melt-quenched amorphous 32.5Al$_{2}$O$_{3}$-26.2In$_{2}$O$_{3}$-41.3TiO$_{2}$ (mol%)
functional: ML-DFT (r2SCAN)
remark: a learned potential made the glass
static dielectric constant: 15.1

melt-quenched amorphous Si$_{0.95}$B$_{0.05}$O$_{1.317}$N$_{0.439}$
functional: ML-DFT (r2SCAN)
remark: a learned potential made the glass
static dielectric constant: 4.74